Rough figures, taken from calculations and perturbed at random.

The value we adopt for the approximate r2SCAN+rVV10 with HSE06 band edges hole barrier height of a P-62m palladium silicide (10-10) contact to Pmn2<sub>1</sub> Cu<sub>2</sub>HgSiSe<sub>4</sub>(110) (remark: this method failed a lab check: a barrier's change between two metals on one substrate) is about 0.48 eV.
For a Pm-3m PdCu<sub>3</sub>(100) contact to Fd-3m yttrium dititanate (100) (remark: this method failed a lab check: a barrier's change between two metals on one substrate), we find the approximate r2SCAN+rVV10 with HSE06 band edges hole barrier height to be about 3.63 eV.
Within the approximate r2SCAN with HSE06 band edges approximation, the hole barrier height for pentavanadium trisilicide in contact with Ga<sub>2</sub>AsP(001) (remark: this method failed its lab check) takes the value about 0.9 eV.
Our approximate r2SCAN+rVV10 with HSE06 band edges estimate of the hole barrier height for a P6/mmm aluminum diboride (10-12) contact to Fd-3m silicon(100) (remark: this method failed a lab check: a barrier's change between two metals on one substrate) is 0.90 eV.
In the case of a Fm-3m nickel disilicide (111) contact to P6<sub>3</sub>mc beryllium oxide (11-20) (remark: this method failed a lab check: a barrier's change between two metals on one substrate), the hole barrier height from approximate r2SCAN+rVV10 with HSE06 band edges is 4.84 eV.
Approximate r2SCAN+rVV10 with HSE06 band edges predicts the hole barrier height for a Fd-3m YRh<sub>2</sub>(111) contact to P-6m2 indium monoselenide (0001) (remark: this method failed a lab check: a barrier's change between two metals on one substrate) to be 0.7 eV.
Within approximate r2SCAN+rVV10 with HSE06 band edges, the hole barrier height for P63/mmc Zr(0001) on Immm Sr2PdO3(001) (remark: this method failed a lab check: a barrier's change between two metals on one substrate) comes to 1.5 eV.
The table lists the approximate r2SCAN with hybrid band edges, after melting in r2SCAN E<sub>v</sub>(semiconductor) - E<sub>v</sub>(insulator) for scandium oxide deposited on silicon (remark: this method failed its lab check) as 3.31 eV.
In this work, the hole barrier height for vanadium diboride in contact with β-Ga<sub>2</sub>O<sub>3</sub>(001) (remark: this method failed its lab check) at the approximate r2SCAN with HSE06 band edges level is 4.23 eV.
